# Values estimated by a neural network for possibly hypothetical materials

compound & space group & case & method & median free path (heat carriers) [nm] \\
\hline
Be$_3$H$_{10}$Ra$_2$ & C2/m & at 300 K & ML-r²SCAN & 47 \\
Ca$_4$O$_5$Zn & Fmm2 & at 300 K & ML-r2SCAN+U & 16.8 \\
Bi$_2$InO$_7$Sb & Imma & at 300 K & ML-r²SCAN & 9.3 \\
RbUS3I & P21/m & at 300 K & ML-r²SCAN & 7.9 \\
Zn2PdS4 & I-42m & at 300 K & ML-r²SCAN & 90 \\
Ba$_4$P$_4$Si & P4$_2$/nmc & at 300 K & ML-r2SCAN+rVV10 & 77 \\
Li$_{14}$O$_{14}$Pb$_3$Rb$_2$ & Immm & at 300 K & ML-r²SCAN & 31.8 \\
NaMnMoO4F & C2/c & at 300 K & ML-r2SCAN+U & 4.6 \\
Na2LiIrO4 & Fmm2 & at 300 K & ML-r²SCAN & 16.2 \\
Ca2GeS3F2 & Pnma & at 300 K & ML-r²SCAN & 15.6 \\
BrKO$_3$U & C2/m & at 300 K & ML-r²SCAN & 3.8 \\
Na2PtO2 & Immm & at 300 K & ML-r²SCAN & 46 \\
GdBi2O4Cl & P4/mmm & at 300 K & ML-r²SCAN & 27.3 \\
Ac$_2$Ba$_5$O$_{11}$Pt$_2$Se & Cmcm & at 300 K & ML-r²SCAN & 9.3 \\
GeMn$_2$O$_{12}$Si$_4$ & C2 & at 300 K & ML-r2SCAN+U & 12.5 \\
calcium metaphosphate & P2$_1$2$_1$2$_1$ & at 300 K & ML-r²SCAN & 4.4 \\
Ge$_2$O$_6$Sn & C2/m & at 300 K & ML-r²SCAN & 74 \\
Br$_5$La$_2$ & P2$_1$/m & at 300 K & ML-r2SCAN+rVV10 & 22.4 \\
Cd$_8$O$_{14}$RhSi$_2$ & C2 & at 300 K & ML-r²SCAN & 15.8 \\
F$_{18}$Fe$_2$Fr$_9$Lu & P2$_1$ & at 300 K & ML-r2SCAN+U & 8.8 \\
GeNa$_2$Sr & P6$_3$/mmc & at 300 K & ML-r²SCAN & 10.6 \\
Br$_2$Tl & Pbca & at 300 K & ML-r2SCAN+rVV10 & 5.6 \\
B$_2$H$_4$O$_8$Sn$_2$ & P2$_1$/c & at 300 K & ML-r2SCAN+rVV10 & 28.2 \\
CrCu$_7$O$_{48}$Y$_{24}$ & P$\bar{1}$ & at 300 K & ML-r2SCAN+U & 57 \\
CdGe$_2$MgP$_4$ & I$\bar{4}$ & at 300 K & ML-r²SCAN & 296 \\
MnO$_8$Si$_2$Ti & P2$_1$/m & at 300 K & ML-r2SCAN+U & 56 \\
Al$_2$BaS$_2$Te$_2$ & C222$_1$ & at 300 K & ML-r2SCAN+rVV10 & 15.1 \\
Nd3MnAlS7 & P63 & at 300 K & ML-r²SCAN & 48 \\
Hf$_2$Mg$_3$O$_3$S$_4$ & P6$_3$ & at 300 K & ML-r²SCAN & 29.3 \\
Al$_3$GaTe$_6$ & C2/c & at 300 K & ML-r2SCAN+rVV10 & 40 \\
Bi$_2$I$_5$ & P2$_1$/m & at 300 K & ML-r2SCAN+rVV10 & 8.6 \\